CaTa12SnSb2 in Pm-3
functional: ML-GGA-PBEsol
predicted electronic band gap: 0.00 eV